Surrogate-model predictions (not simulated directly):

crystal; symmetry; method; remark; result
In0.5625Ga0.4375P/In0.0625Ga0.9375As0.125Sb0.875 on GaAs(110); -; ML-HSE06+SOC; this method failed a lab check; conduction band lineup (In₀.₀₆₂₅Ga₀.₉₃₇₅As₀.₁₂₅Sb₀.₈₇₅ measured from In₀.₅₆₂₅Ga₀.₄₃₇₅P) -0.15 eV
Ti₆AgTe₁₂Ir; P2₁/m, No. 11; ML-HSE06; -; predicted band gap Eg 0.00 eV
KAgInCl₆; P1̄, No. 2; ML-r²SCAN+rVV10; -; heat of formation -1.34 eV/atom
copper diselenide (010) (Pnnm)/magnesium oxide (100) (Fm3̄m) Schottky contact, fit 2; -; ML-r²SCAN+rVV10 with HSE06 band edges; this method failed a lab check; φBn 5.17 eV
Hf₂Mn₃Co₅O₁₅; Pnma, No. 62; ML-PBEsol+U; -; total (electronic + ionic) dielectric constant 16.4
monolayer WS2 on CoSi2(110); -; ML-r²SCAN+rVV10; -; energy per unit area to separate the interface into unrelaxed slabs 0.45 J/m²
a-SiO₂ with a PbPd overlayer; -; ML-r²SCAN; "a learned potential made the glass; this method failed a lab check"; gate electrode EWF 3.93 eV
AlSb₀.₉₃₇₅As₀.₀₆₂₅–Ga₀.₂₅Al₀.₇₅Sb heterointerface grown on InP(001); -; ML-HSE06+SOC; this method failed a lab check; valence band lineup (AlAs₀.₀₆₂₅Sb₀.₉₃₇₅ measured from Al₀.₇₅Ga₀.₂₅Sb) -0.17 eV
Y₅Ni₂IBr; I4/mcm, No. 140; ML-r²SCAN; -; predicted band gap Eg 0.00 eV
Ga₀.₀₆₂₅Al₀.₉₃₇₅Sb–magnesium sulfide heterointerface grown on AlAs₀.₅₆₂₅P₀.₄₃₇₅(110); -; ML-HSE06+SOC; this method failed a lab check; conduction band lineup (MgS measured from Al₀.₉₃₇₅Ga₀.₀₆₂₅Sb) 0.60 eV
MgCMoN₄; R3, No. 146; ML-r²SCAN; -; heat of formation -0.44 eV/atom
Ca₈La₂Pd₃Pt; I4̄, No. 82; ML-r²SCAN; -; heat of formation -0.52 eV/atom